Output of a DFT surrogate for real and hypothetical materials

Q: What does ML-r2SCAN give for the (110) surface of RbBaAs (space group F-43m)?
A: The ionization potential is 2.5 eV.

Q: What does ML-r2SCAN give for monoclinic Ca4TaSbPt2O12 (space group P21) (300 K)?
A: The isotopically pure lattice thermal conductivity is 4 W/(m K).

Task: estimate the ML-r²SCAN+rVV10 result for CuSiB6 (space group Cmce).
Answer: mean electron effective mass 0.6 electron masses

Q: What does ML-r²SCAN+rVV10 give for MgZnGa2Al2Te2Se6 (space group P3m1)?
A: The formation energy is -0.8 eV per atom.

Task: estimate the ML-HSEsol result for monoclinic Mg16Zn7SnSe8S16 (space group Pm).
Answer: formation energy -1.3 eV per atom

Task: estimate the ML-r2SCAN result for amorphous SiO2/HfO2 with a mixed-oxide dipole layer (75% Tm, 25% Ga) (remark: a learned potential made the glass; this method failed a lab check; the HfO2 is largely crystalline).
Answer: threshold shift -0.18 V

Q: What does ML-r2SCAN give for the (11-20) rhombohedral BaEu2(PO4)2 surface (space group R-3m)?
A: The surface energy is 0.7 J/m².

Q: What does ML-r2SCAN give for the (20-1) surface of HfTaBeSi (space group P21/m)?
A: The adsorption energy of H2O by r2SCAN is -1.2 eV.